## a-Si-Al-Y-O-N (cation ratio Si:Al:Y = 45:43:12, N/(N+O) = 0.25)
ML-r2SCAN with HSE06's shift results
remark: a learned potential made the glass; this method failed a lab check
n(633 nm): 1.763

## CaAgIn2 in No. 63
ML-r²SCAN results
elastic modulus c13: 41 GPa

## BaLaMg10 in No. 47
ML-r²SCAN results
elastic modulus c33: 62 GPa

## ordered Zr0.75Ti0.25Ru in No. 47
ML-r²SCAN results
energy of the lowest-lying plasmon: 11.8 eV

## Cd2AlTiPd2O9F in P1
ML-r²SCAN results
piezoelectric coefficient d33 maximized over crystal orientation: 6.4 pC/N

## hexagonal GaS (0001)/tetragonal Ca4As2O (001) heterojunction
ML-r2SCAN+rVV10 with HSE06 band edges results
conduction band offset Ec(film) − Ec(substrate): -1.30 eV

## film of tetragonal Mo3B2 (100) on MAX-phase Ti2GaN (0001), lattice match 2
ML-r2SCAN+rVV10 results
work function difference (film minus the substrate): -0.50 eV

## Zr3V8In6Pt3Au in No. 216
ML-r²SCAN results
rms band velocity at the Fermi level: 1.89 ×10⁵ m/s

## Cs2RbMo3F12 in No. 3
ML-r2SCAN+U shifted to the HSE06 gap results
energy at which direct absorption first reaches 10 per micrometre: 6.43 eV

## Bi2In4O9 in No. 165, Sb incorporated on the Bi sublattice, growth conditions giving the lowest defect formation energy
ML-r2SCAN with HSE06 band edges results
remark: further charges may be stable
formation energy at the VBM for charge state +1: -0.65 eV

## MgNiTiO4 in No. 74
ML-r2SCAN+U results
average volume per atom: 10.5 A^3/atom

## film of B2 YAg (110) on cubic PbS (100)
ML-r2SCAN+rVV10 results
shortest distance across the interface: 2.57 Å